Machine-learning estimates, not calculations

Task: estimate the surrogate r2SCAN result for Sb migration by the interstitial mechanism in LaAlO3 (R-3c) (rhombohedral, charge -1).
Answer: diffusion barrier 0.95 eV